Ag₃Ti₉O₂₀ (P1) by ML-r2SCAN+U -> effective hole mass 11.7 mₑ
Li₃AlS₂ (P3m1) by ML-r2SCAN -> effective hole mass 0.68 mₑ